Approximate values from a learned model for materials that may not exist.

| formula | space group | system | theory | remark | result |
|---|---|---|---|---|---|
| CuMgTa2O7 | P21/c | - | ML-r2SCAN | - | average electron effective mass 9.7 m₀ |
| tetragonal Ca₂GaO₃Br | P4/nmm | - | ML-r2SCAN | - | ion-clamped dielectric constant (r²SCAN) 3.59 |
| a-Te₀.₅₂Se₀.₃₆Sb₀.₁₂ | - | - | ML-r2SCAN+rVV10 | a learned potential made the glass | E-modulus 18.4 GPa |
| Sr3YRhO6 | R-3c | at 300 K | ML-r2SCAN | - | lattice thermal conductivity κl in the absence of isotopic disorder 5.7 W m⁻¹ K⁻¹ |
| Mg7CdZn56O64 | Cm | - | ML-r2SCANh | - | formation energy per atom -1.79 eV per atom |
| (411)-oriented tetragonal PdGe₂ surface | I4/mcm | - | ML-RPBE | - | adsorption energy of OH calculated with the RPBE functional 0.02 eV |
| NiAl(110) on a B-type pentoxide-type Ta₂O₅(100) substrate | - | - | ML-r2SCAN+rVV10 with HSE06 band edges | - | φBn 0.64 eV |
| orthorhombic Ag₂SnGeS₄ | Pmn2₁ | In at the Sn position | ML-HSE06 | further charges may be stable | ε(0/−1) − Ev 0.97 eV |
| ScPdAu | I4mm | - | ML-r2SCAN | - | shear modulus 43.3 GPa |
| β-Al1.25Ga0.75O3/β-Al1.5Ga0.5O3 on β-Ga2O3(010) | - | - | an ML model of a dielectric-dependent hybrid+SOC | this method failed a lab check | Ev(first layer) - Ev(second layer) 0.07 eV |
| a-Al₀.₇Si₀.₂₁Mg₀.₀₉O₁.₅₆ | - | - | ML-r2SCAN+rVV10 | a learned potential made the glass | E-modulus 130 GPa |
| Pt with Pb in solid solution (400 K) | - | - | ML-r2SCAN | - | free energy of grain boundary segregation -0.62 eV |
| amorphous SiO2/HfO2 with an oxide layer of 75% Sr and 25% Ba | - | - | ML-r2SCAN | a learned potential made the glass; this method failed a lab check; the HfO2 is largely crystalline | gate threshold voltage shift -1.231 V |
| LuPt on amorphous Al2O3 with 2 O/nm² between them | - | - | ML-r2SCAN | a learned potential made the glass; this method failed a lab check | effective metal work function 3.78 eV |
| Co₂P/Ga₂AsP(110) Schottky contact | - | - | ML-r2SCAN with HSE06 band edges | this method failed a lab check | φBn 0.97 eV |
| monoclinic Rb₃Ni₂Y₃O₈ | C2/m | neutral vacant O site, oxygen chemical potential at its upper limit | ML-r2SCAN+U | - | defect formation energy 5.29 eV |